Surrogate-model predictions

With estimated r2SCAN+rVV10, we obtain for cubic RbI(110) on an orthorhombic Ca₃SiO(001) substrate a work of separation of 0.33 J m⁻².
With estimated r2SCAN+rVV10, we obtain for cubic YbIn(100) on a cubic Fe(100) substrate a work of separation of 2.39 J m⁻².
Calculations on hexagonal Ru(101̄0) on a cubic GaN(110) substrate with estimated r2SCAN+rVV10 (remark: this method failed a lab check: work of separation) yield a work of separation of 2.75 J m⁻².
With estimated r2SCAN+rVV10, we obtain for hexagonal WC(101̄0) on a cubic K₂S(110) substrate (remark: this method failed a lab check: work of separation) a work of separation of 0.64 J m⁻².
Calculations on Ir(001) bonded to TiSi₂(111) (C54 structure) with estimated r2SCAN+rVV10 (remark: this method has passed no lab check, and failed one on pairs that react) yield a work of separation of 5.14 J m⁻².
With estimated r2SCAN+rVV10, we obtain for Cmcm NiB(010) on Fm-3m PbS(110) (remark: this method failed a lab check: work of separation) a work of separation of 1.12 J m⁻².
Calculations on hexagonal Os(101̄1) on a hexagonal Ta₂AlC(0001) substrate with estimated r2SCAN+rVV10 yield a work of separation of 6.92 J m⁻².
With estimated r2SCAN+rVV10, we obtain for Zn(0001) bonded to W₂B(101) (CuAl2 type) (remark: this method has passed no lab check, and failed one on pairs that react) a work of separation of 3.18 J m⁻².
Calculations on Ir(111) bonded to Al-terminated AlB₂(0001) (aluminium diboride type) with estimated r2SCAN+rVV10 (remark: this method has passed no lab check, and failed one on pairs that react) yield a work of separation of 5.09 J m⁻².
With estimated r2SCAN+rVV10, we obtain for orthorhombic ZrO₂(110) on a rhombohedral B(011̄2) substrate a work of separation of 3.21 J m⁻².
Calculations on Im-3m Li(110) on Fm-3m PaN(100) with estimated r2SCAN+rVV10 yield a work of separation of 1.32 J m⁻².
Calculations on tetragonal Sn(100) on a tetragonal CuInSe₂(110) substrate with estimated r2SCAN+rVV10 (remark: this method failed a lab check: work of separation) yield a work of separation of 0.61 J m⁻².
Calculations on orthorhombic Cu₂SnTe₃(101) on a cubic PbS(111) substrate with estimated r2SCAN+rVV10 (remark: this method failed a lab check: work of separation) yield a work of separation of 0.4 J m⁻².
With estimated r2SCAN+rVV10, we obtain for cubic RuSi(100) on a cubic BAs(110) substrate a work of separation of 1.98 J m⁻².
Calculations on Fm-3m HoS(100) on Fm-3m Co2MnSi(110) with estimated r2SCAN+rVV10 yield a work of separation of 1.94 J m⁻².
With estimated r2SCAN+rVV10, we obtain for trigonal NiTe₂(0001) on an orthorhombic CrB₄(100) substrate a work of separation of 2.34 J m⁻².
Calculations on Pm-3m TaIr3(100) on Pm-3m CoAl(110) with estimated r2SCAN+rVV10 yield a work of separation of 5.22 J m⁻².
With estimated r2SCAN+rVV10, we obtain for cubic TaRuSb(100) on a tetragonal BaTiO₃(100) substrate a work of separation of 1.73 J m⁻².
With estimated r2SCAN+rVV10, we obtain for rhombohedral PdCoO₂(0001) on a cubic InP(110) substrate (remark: this method failed a lab check: work of separation) a work of separation of 3.25 J m⁻².
With estimated r2SCAN+rVV10, we obtain for cubic PrB₆(111) on a tetragonal MoO₂(101) substrate a work of separation of 2.13 J m⁻².
With estimated r2SCAN+rVV10, we obtain for Ba(110) bonded to Ti-terminated Ti₃AlC₂(0001) (312 MAX type) (remark: this method has passed no lab check, and failed one on pairs that react) a work of separation of 1.71 J m⁻².
Calculations on P-3m1 NiTe2(0001) on P-3m1 MgAl2C2(10-11) with estimated r2SCAN+rVV10 (remark: this method failed a lab check: work of separation) yield a work of separation of 0.76 J m⁻².
Calculations on Pm-3m MgAg(111) on Pm-3m LuMg(111) with estimated r2SCAN+rVV10 yield a work of separation of 2.52 J m⁻².
Calculations on Pnma Pt2Ge3(100) on P-6m2 TaN(10-10) with estimated r2SCAN+rVV10 yield a work of separation of 1.69 J m⁻².